Values estimated by a neural network (not calculations)

[ML-r2SCAN+rVV10 with HSE06 band edges] BiAl2Se4 (space group P4/nnc), H_i center, in the growth that favours it most (remark: further charges may be stable): formation energy (charge +1, Fermi level at VBM) = 0.24 eV
[ML-r2SCAN with HSE06 band edges] MgTiO3 (space group Pnma), F_O center, in the growth that favours it most (remark: further charges may be stable): formation energy (charge +1, Fermi level at VBM) = -3.48 eV
[ML-r2SCAN with HSE06 band edges] ZnInAlO4 (space group R3m), Cl_O center, in the growth that favours it most (remark: further charges may be stable): formation energy (charge +1, Fermi level at VBM) = -1.11 eV
[ML-r2SCAN with HSE06 band edges] Cu2HgSnS4 (space group I-42m), interstitial H, in the growth that favours it most (remark: further charges may be stable): formation energy (charge +1, Fermi level at VBM) = 0.83 eV
[ML-r2SCAN with HSE06 band edges] gamma-B, H_i center, in the growth that favours it most (remark: further charges may be stable): formation energy (charge +1, Fermi level at VBM) = 0.67 eV
[ML-r2SCAN with HSE06 band edges] ZnSiP2 (space group I-42d), V_P center, in the growth that favours it most (remark: further charges may be stable): formation energy (charge +1, Fermi level at VBM) = 1.61 eV
[ML-r2SCAN with HSE06 band edges] ZnP2O6 (space group C2/c), F on O's site, in the growth that favours it most (remark: further charges may be stable): formation energy (charge +1, Fermi level at VBM) = -2.96 eV
[ML-r2SCAN with HSE06 band edges] SrY2Si3O10 (space group P-1), Zr_Y center, in the growth that favours it most (remark: further charges may be stable): formation energy (charge +1, Fermi level at VBM) = -3.91 eV
[ML-r2SCAN with HSE06 band edges] Na5Nd4Si4O16F (space group I-4), P_Si center, in the growth that favours it most (remark: further charges may be stable): formation energy (charge +1, Fermi level at VBM) = -3.77 eV
[ML-r2SCAN with HSE06 band edges] Ca2CuZn2P3 (space group P6_3/mmc), Al_Zn center, in the growth that favours it most (remark: further charges may be stable): formation energy (charge +1, Fermi level at VBM) = 0.16 eV
[ML-r2SCAN with HSE06 band edges] YSeF (space group P4/nmm), F_i center, in the growth that favours it most (remark: further charges may be stable): formation energy (charge +1, Fermi level at VBM) = 2.01 eV
[ML-r2SCAN with HSE06 band edges] Na9FeB2O9 (space group P21), interstitial H, in the growth that favours it most (remark: further charges may be stable): formation energy (charge +1, Fermi level at VBM) = -1.16 eV
[ML-r2SCAN with HSE06 band edges] AlAs (space group F-43m), Si_Al center, in the growth that favours it most (remark: further charges may be stable): formation energy (charge +1, Fermi level at VBM) = -0.75 eV
[ML-r2SCAN with HSE06 band edges] GaAsO4 (space group C2/m), Ga_As center, in the growth that favours it most (remark: further charges may be stable): formation energy (charge +1, Fermi level at VBM) = 2.92 eV
[ML-r2SCAN+rVV10 with HSE06 band edges] CaLaAgTe3 (space group P2_1/m), Zr_La center, in the growth that favours it most (remark: further charges may be stable): formation energy (charge +1, Fermi level at VBM) = 0.50 eV
[ML-r2SCAN+rVV10 with HSE06 band edges] CaAl2Te4 (space group P4/nbm), La_Ca center, in the growth that favours it most (remark: further charges may be stable): formation energy (charge +1, Fermi level at VBM) = -1.25 eV
[ML-r2SCAN+rVV10 with HSE06 band edges] ScSb3Te6 (space group R-3m), La on Sc's site, in the growth that favours it most (remark: further charges may be stable): formation energy (charge +1, Fermi level at VBM) = 1.08 eV
[ML-r2SCAN+rVV10 with HSE06 band edges] BiIn2GaSe6 (space group P21/m), In vacancy, in the growth that favours it most (remark: further charges may be stable): formation energy (charge +1, Fermi level at VBM) = 0.98 eV
[ML-r2SCAN with HSE06 band edges] CuAl3As2Se2 (space group P-4m2), Zr_Cu center, in the growth that favours it most (remark: further charges may be stable): formation energy (charge +1, Fermi level at VBM) = 2.08 eV
[ML-r2SCAN with HSE06 band edges] Ca2HfO4 (space group Pbam), Nb_Hf center, in the growth that favours it most (remark: further charges may be stable): formation energy (charge +1, Fermi level at VBM) = -2.69 eV
[ML-r2SCAN with HSE06 band edges] AcRhF6 (space group P-31m), Rh_i center, in the growth that favours it most (remark: further charges may be stable): formation energy (charge +1, Fermi level at VBM) = 1.52 eV
[ML-r2SCAN with HSE06 band edges] CsNbB2O6 (space group Pmn2_1), Tc_Nb center, in the growth that favours it most (remark: further charges may be stable): formation energy (charge +1, Fermi level at VBM) = -2.18 eV
[ML-r2SCAN with HSE06 band edges] ZnGa2SiAs4 (space group I-42m), H_i center, in the growth that favours it most (remark: further charges may be stable): formation energy (charge +1, Fermi level at VBM) = 1.20 eV
[ML-r2SCAN+rVV10 with HSE06 band edges] Y2Se3 (space group Fddd), F_Se center, in the growth that favours it most (remark: further charges may be stable): formation energy (charge +1, Fermi level at VBM) = -0.61 eV